Machine-learning estimates, not calculations

o-HfO2 (Pca21), Ti_Hf-W_Hf pair / surrogate HSE06 (remark: shallow levels aren't counted) / -4/-5 level, VBM-referenced 5.6 eV
α-quartz SiO2, nearest-neighbour pair of substitutional Ga on the O site and the C_O substitutional defect / ML-predicted HSE06 (remark: shallow levels aren't counted) / thermodynamic charge transition level (+3/+2) from the valence band 1 eV